Estimates from a network trained on simulations for known or invented materials (not simulated directly):

- SrZnSi2N4 [I-4, no. 82]: ML-r²SCAN, averaged at 300 K, over all directions mean hole effective mass m_h* 1.50 mₑ